Estimated by a model fitted to DFT

According to ML-r2SCAN+rVV10, hexagonal PbI2(0001) with a rhombohedral CdCl2(0001) overlayer has a W_sep of 0.17 J/m^2.
At the ML-r2SCAN+rVV10 level, cubic MgS(100) with a trigonal Ta2C(0001) overlayer (remark: this method failed a lab check: work of separation) shows a W_sep of 1.65 J/m^2.
At the ML-r2SCAN+rVV10 level, orthorhombic ScSi(010) with a rhombohedral PdCoO2(01-12) overlayer shows a W_sep of 2.56 J/m^2.
According to ML-r2SCAN+rVV10, cubic Al(111) with a cubic ZrB12(110) overlayer has a W_sep of 2.57 J/m^2.
According to ML-r2SCAN+rVV10, P42/mnm GeO2(100) on Pbcn Rh2O3(001) has a W_sep of 1.9 J/m^2.
At the ML-r2SCAN+rVV10 level, Nb(110) on a Sr-terminated SrZrO3(101) (orthorhombic perovskite structure) substrate (remark: this method failed a lab check: a work of adhesion's change between two substrates) shows a W_sep of 1.22 J/m^2.
According to ML-r2SCAN+rVV10, hexagonal ScB2(10-11) with an orthorhombic Ta5B6(010) overlayer has a W_sep of 4.74 J/m^2.
According to ML-r2SCAN+rVV10, tetragonal TaO2(110) with a cubic Al(111) overlayer has a W_sep of 1.55 J/m^2.
According to ML-r2SCAN+rVV10, Fm-3m Pt(110) on Fm-3m GeTe(100) (remark: this method failed a lab check: work of separation) has a W_sep of 2.75 J/m^2.
According to ML-r2SCAN+rVV10, orthorhombic Pd2B(010) with a tetragonal CoPt(100) overlayer has a W_sep of 3.77 J/m^2.
At the ML-r2SCAN+rVV10 level, P63/mmc RhTe(10-10) on Pm-3m ZrRh3(100) shows a W_sep of 2.81 J/m^2.
At the ML-r2SCAN+rVV10 level, tetragonal ZrO2(001) with a monoclinic Pt5Se4(001) overlayer (remark: this method failed a lab check: work of separation) shows a W_sep of 0.51 J/m^2.
According to ML-r2SCAN+rVV10, Be(0001) on a CdF2(110) (fluorite structure) substrate (remark: this method failed a lab check: a work of adhesion's change between two substrates) has a W_sep of 1.3 J/m^2.
According to ML-r2SCAN+rVV10, P4/nmm HfSiS(001) on Pm-3m LaSn3(100) has a W_sep of 1 J/m^2.
According to ML-r2SCAN+rVV10, cubic Ge(110) with a monoclinic Gd3BiO3(100) overlayer has a W_sep of 1.34 J/m^2.
At the ML-r2SCAN+rVV10 level, tetragonal Ta2B(101) with a tetragonal MnAl(001) overlayer shows a W_sep of 4.56 J/m^2.
At the ML-r2SCAN+rVV10 level, TiO2(100) [P42/mnm] with a hexagonal Si3N4(11-20) overlayer shows a W_sep of 1.96 J/m^2.
According to ML-r2SCAN+rVV10, I4/mmm In(101) on I4/mmm Th2N2Te(103) (remark: this method failed a lab check: work of separation) has a W_sep of 0.8 J/m^2.
At the ML-r2SCAN+rVV10 level, W(100) [Im-3m] with a cubic CoSi(111) overlayer shows a W_sep of 5.32 J/m^2.
According to ML-r2SCAN+rVV10, La(001) on a Mo-terminated Mo2B(001) (CuAl2 structure) substrate (remark: this method has passed no lab check, and failed one on pairs that react) has a W_sep of 2.9 J/m^2.
At the ML-r2SCAN+rVV10 level, cubic BeS(111)B with a trigonal SrZn2P2(0001) overlayer shows a W_sep of 1.21 J/m^2.
According to ML-r2SCAN+rVV10, orthorhombic Ba2ZnBi2(010) with a cubic Cu3Au(100) overlayer (remark: this method failed a lab check: work of separation) has a W_sep of 1.41 J/m^2.
According to ML-r2SCAN+rVV10, cubic Li2O(111) with a cubic Co3O4(111) overlayer has a W_sep of 1.78 J/m^2.
At the ML-r2SCAN+rVV10 level, cubic Co3O4(100) with a cubic CoCr2O4(100) overlayer shows a W_sep of 3.91 J/m^2.